Crystal, Functional, Remark, Static k value
a-Mg0.18Te0.5S0.32, ML-r2SCAN, a learned potential made the glass, 24